I-4 Ni3P(100) on Fm-3m Pt(111) / ML-r2SCAN+rVV10 (remark: this method failed a lab check) / work of interfacial separation 3.79 J m⁻²
interface between Yb and AlGaN2(0001) / ML-r2SCAN with HSE06 band edges (remark: this method failed a lab check) / electron barrier height 0.96 eV
monolayer TiS3 on Os(0001) / ML-r2SCAN+rVV10 / unrelaxed work of separation W_sep 2.99 J m⁻²
tetragonal O5 Rb2 Ti2 (P4/nmm, No. 129), niobium atom occupying a titanium lattice site / ML-HSE06 (remark: further charges may be stable) / (0/+) donor level above the valence band 3.76 eV
a-Si28Mg8.8O60N3.2 / ML-r2SCAN (remark: a learned potential made the glass) / static relative permittivity εr 5.41
cubic Ge1 Hf1 Pd2 (Fm-3m, No. 225) / ML-HSE06 / estimated band gap Eg 0.00 eV
GaN0.39O0.91 on top of 4H-SiC / ML-r2SCAN with hybrid band edges (remark: a learned potential made the glass; this method failed a lab check) / electron tunneling barrier -1.25 eV
Ni(111)/AlF3(10−10) interface / ML-r2SCAN+rVV10 with HSE06 band edges / electron barrier height 2.62 eV
junction between Ge0.625Si0.375 and Si0.125Ge0.84375Sn0.03125, coherently strained to (001)-oriented Si0.25Ge0.75 / ML-HSE06 with spin–orbit coupling (remark: this method failed a lab check) / conduction band offset (Si0.125Ge0.84375Sn0.03125 relative to Si0.375Ge0.625) 0.18 eV
tetragonal Ba2 Ca1 O6 W1 (I4/m, No. 87), lanthanum atom occupying a calcium lattice site, in the growth that favours it most / ML-r2SCAN with HSE06 band edges (remark: further charges may be stable) / formation energy (EF = Eg/2) -1.23 eV
orthorhombic H18C21N2O11 (Cccm, No. 66) / ML-r2SCAN and r2SCAN+rVV10 / static k value 4.07
YMg4In3P4O20 (Pnma) / ML-HSE06 / ΔHf -2.54 eV per atom